ML estimates for known or invented materials (not first-principles results).

Crystal  Space group  System  Theory  Remark  Result
P6_3/mmc Mg(0001)/P2_12_12_1 BaGeO3(001) interface  -  -  ML-r²SCAN+rVV10  this method failed a lab check  interfacial work of separation 0.53 J m⁻²
B2W2C3(31-1) surface  C2/m, monoclinic  -  ML-RPBE  -  DFT (RPBE) adsorption energy for O* -0.64 eV
amorphous Al44La35Zr21 oxynitride with 27% N  -  -  ML-r²SCAN+rVV10  a learned potential made the glass  gravimetric density 4.97 g/cm^3
ML SnSe on an AuAl2(111) electrode  -  -  ML-r²SCAN+rVV10  -  work of adhesion W_adh for rigid separation 1.16 J m⁻²
Lu2RaSe4  Pnma, orthorhombic  Se_Lu  ML-DFT-HSE06  further charges may be stable  ε(0/-1) − Ev 0.98 eV
Co81Nb19 metallic glass  -  -  ML-DFT-r2SCAN  a learned potential made the glass  gravimetric density 8.92 g/cm^3
Sr(001)/BaO-terminated BaTiO3(001) interface  -  -  ML-r²SCAN+rVV10  this method failed a lab check  interfacial work of separation 0.79 J m⁻²
C7H13IO5  C2, monoclinic  -  ML-DFT-r2SCAN  -  electron effective mass 7.1 m0
Zn5Mg2Ge(010) surface  Pbam, orthorhombic  -  ML-RPBE  -  DFT (RPBE) adsorption energy for H* 0.23 eV
Pt2ThB2C  P2_1/m, monoclinic  Vac_C^×, carbon-rich environment  ML-DFT-r2SCAN  -  E_f 0.53 eV
Cu2Si2C3  I-4m2, tetragonal  -  ML-DFT-r2SCAN  -  incompressibility 199 GPa
KNbO3/BiInO3 heterojunction, (001) orientation, at the in-plane lattice constant of BaZrO3  -  -  an ML model of a dielectric-dependent hybrid + SOC  this method failed a lab check  ΔEv (KNbO3 relative to BiInO3) -0.17 eV
BiPO4  Cmme, orthorhombic  300 K  ML-DFT-r2SCAN  -  κL (isotopically pure) 2.66 W/m·K
ML MoS2 on a Rh(110) electrode  -  -  ML-r²SCAN+rVV10  -  work of adhesion W_adh for rigid separation 1.90 J m⁻²
CdGa4S6N2  P21  Mn on N's site  ML-r²SCAN+rVV10 with HSE06 band edges  further charges may be stable  ε(0/-1) − Ev 1.84 eV
F-43m ZnTe(110) on I4/mcm SrS2(001)  -  -  ML-r²SCAN+rVV10 with HSE06 band edges  -  ΔEv (ZnTe relative to SrS2) 0.20 eV